Rough figures, taken from calculations and perturbed at random

| Crystal | Case | Functional | Remark | Result |
|---|---|---|---|---|
| anatase TiO2 | diffusing W interstitials in charge state +4 | approximate r2SCAN | - | diffusion barrier (in all three dimensions) 2.16 eV |
| zinc-blende GaAs | Mn in interstitial configuration in the +2 charge state, unpaired electrons: 5 | approximate HSE06 | - | long-range migration barrier (in all three dimensions) 0.73 eV |
| HfO2 | mobile interstitial Ca carrying total charge +2, polar orthorhombic | approximate r2SCAN | r2SCAN's barrier changed by +0.47 eV from the smaller supercell to the larger, so it may not be converged in the cell's size | migration enthalpy (along [0 0 1]) 2.14 eV |